Estimated by a model fitted to DFT

| Crystal | Theory | Remark | Work of separation [J/m²] |
|---|---|---|---|
| WC(11-20)/Y₄C₅(110) stack | ML-r²SCAN+rVV10 | - | 2.9 |
| TmMg(100)/NiAl(110) stack | ML-r²SCAN+rVV10 | - | 2.8 |
| Li(110) on top of HfSi₂(101) (C49 type) | ML-r²SCAN+rVV10 | this method has passed no lab check, and failed one on pairs that react | 2 |
| Ce(111) on top of PbWO₄(001) (scheelite type) | ML-r²SCAN+rVV10 | this method failed a lab check: a work of adhesion's change between two substrates | 1.4 |